| formula | space group | theory | estimated electronic band gap [eV] |
|---|---|---|---|
| Hf<sub>10</sub>Mn<sub>6</sub>Ga<sub>2</sub>BiO<sub>7</sub> | Pmmm | ML-r²SCAN+rVV10 | 0.00 |
| Na<sub>2</sub>Zr<sub>6</sub>BeAl<sub>3</sub>C<sub>16</sub> | Pm | ML-r²SCAN+rVV10 | 0.00 |
| Hf-Mn-Zn compound Hf<sub>4</sub>MnZn<sub>3</sub> | P4/mmm | ML-r2SCAN meta-GGA | 0.00 |
| RbK2CdBr5 | I4/mcm | ML-r²SCAN+rVV10 | 3.40 |
| PbBiO(PO4) | P-1 | ML-r2SCAN meta-GGA | 3.85 |
| FrPt<sub>2</sub>I<sub>4</sub>Cl | Cmcm | ML-r2SCAN meta-GGA | 1.34 |
| RbAgHfSe3 | P21/m | ML-r²SCAN+rVV10 | 0.92 |
| Sc-Ir-Cd compound Sc<sub>2</sub>IrCd | Amm2 | ML-r2SCAN meta-GGA | 0.00 |